Task: estimate the ML-DFT (r2SCAN) result for a ScZn/amorphous HfSiO4 gate stack (remark: a learned potential made the glass; this method failed a lab check).
Answer: effective work function 3.8 eV

Task: estimate the ML-DFT (r2SCAN) result for a Ru3Cr/amorphous ZrO2 gate stack, with 7 O/nm² at the interface (remark: a learned potential made the glass; this method failed a lab check).
Answer: effective work function 5.0 eV

Q: What does ML-DFT (r2SCAN) give for an Ir3Cu/amorphous HfO2 gate stack (remark: a learned potential made the glass; this method failed a lab check)?
A: The effective work function is 4.6 eV.

Q: What does ML-DFT (r2SCAN) give for a crystalline HfWC2/amorphous ZrO2 gate stack (remark: a learned potential made the glass; this method failed a lab check)?
A: The effective work function is 3.9 eV.

Q: What does ML-DFT (r2SCAN) give for Ta3W on amorphous ZrO2 with 7 O/nm² between them (remark: a learned potential made the glass; this method failed a lab check)?
A: The effective work function is 4.0 eV.

Task: estimate the ML-DFT (r2SCAN) result for MgRh on amorphous Al2O3 (remark: a learned potential made the glass; this method failed a lab check).
Answer: effective work function 3.6 eV

Q: What does ML-DFT (r2SCAN) give for IrSc on amorphous HfSiO4 (remark: a learned potential made the glass; this method failed a lab check)?
A: The effective work function is 3.9 eV.

Q: What does ML-DFT (r2SCAN) give for a Be3Ta/amorphous ZrO2 gate stack (remark: a learned potential made the glass; this method failed a lab check)?
A: The effective work function is 3.8 eV.

Task: estimate the ML-DFT (r2SCAN) result for a Bi3Ga/amorphous HfSiO4 gate stack (remark: a learned potential made the glass; this method failed a lab check).
Answer: effective work function 4.4 eV

Q: What does ML-DFT (r2SCAN) give for a crystalline HfN/amorphous HfO2 gate stack (remark: a learned potential made the glass; this method failed a lab check)?
A: The effective work function is 3.5 eV.

Q: What does ML-DFT (r2SCAN) give for a largely disordered Pt3Si/amorphous Al2O3 gate stack (remark: a learned potential made the glass; this method failed a lab check)?
A: The effective work function is 5.1 eV.

Q: What does ML-DFT (r2SCAN) give for crystalline PdAgC2 on amorphous ZrO2 with 7 O/nm² between them (remark: a learned potential made the glass; this method failed a lab check)?
A: The effective work function is 4.8 eV.

Q: What does ML-DFT (r2SCAN) give for a largely disordered Ca/amorphous SiO2 gate stack (remark: a learned potential made the glass; this method failed a lab check)?
A: The effective work function is 2.9 eV.

Task: estimate the ML-DFT (r2SCAN) result for a crystalline TiWN2/amorphous ZrO2 gate stack, with 7 O/nm² at the interface (remark: a learned potential made the glass; this method failed a lab check).
Answer: effective work function 5.2 eV

Q: What does ML-DFT (r2SCAN) give for a largely disordered HfRu/amorphous ZrO2 gate stack (remark: a learned potential made the glass; this method failed a lab check)?
A: The effective work function is 3.7 eV.

Q: What does ML-DFT (r2SCAN) give for a ZrPd/amorphous HfSiO4 gate stack (remark: a learned potential made the glass; this method failed a lab check)?
A: The effective work function is 4.0 eV.

Q: What does ML-DFT (r2SCAN) give for a crystalline BaN/amorphous HfO2 gate stack (remark: a learned potential made the glass; this method failed a lab check)?
A: The effective work function is 3.5 eV.

Task: estimate the ML-DFT (r2SCAN) result for an Au3Ag/amorphous Al2O3 gate stack (remark: a learned potential made the glass; this method failed a lab check).
Answer: effective work function 4.7 eV

Q: What does ML-DFT (r2SCAN) give for a crystalline CoSc/amorphous HfSiO4 gate stack, with 2 O/nm² at the interface (remark: a learned potential made the glass; this method failed a lab check)?
A: The effective work function is 3.8 eV.

Task: estimate the ML-DFT (r2SCAN) result for a CoSc/amorphous HfO2 gate stack (remark: a learned potential made the glass; this method failed a lab check).
Answer: effective work function 3.4 eV

Q: What does ML-DFT (r2SCAN) give for a crystalline TaTiC2/amorphous ZrO2 gate stack, with 2 O/nm² at the interface (remark: a learned potential made the glass; this method failed a lab check)?
A: The effective work function is 4.9 eV.

Task: estimate the ML-DFT (r2SCAN) result for Rh3Al on amorphous HfSiO4 (remark: a learned potential made the glass; this method failed a lab check).
Answer: effective work function 4.7 eV

Q: What does ML-DFT (r2SCAN) give for a PtW/amorphous HfO2 gate stack (remark: a learned potential made the glass; this method failed a lab check)?
A: The effective work function is 4.4 eV.

Task: estimate the ML-DFT (r2SCAN) result for a largely disordered Ba3Ir/amorphous HfO2 gate stack, with 4.5 O/nm² at the interface (remark: a learned potential made the glass; this method failed a lab check).
Answer: effective work function 3.3 eV